Neural-network predictions for known or invented materials.

Crystal & Space group & Functional & Result \\
\hline
monoclinic calcium silver silicide (Ca$_{3}$Ag$_{4}$Si$_{2}$) & C2/m & ML-r²SCAN & rms Fermi velocity 4.6 ×10⁵ m/s \\
ZrAu2Ni2 & F-43m & ML-r²SCAN & volume 15 Å³ per atom \\
rhombohedral cobalt rhodium sulfide (Co$_{3}$RhS$_{6}$) & R$\bar{3}$ & ML-r²SCAN & widest phonon gap 11 cm-1 \\
rhombohedral iridium cobalt gallium fluoride (IrCoGaF$_{6}$) & R$\bar{3}$m & ML-r2SCAN+U & hole mass (in the ab plane) 10 m_e \\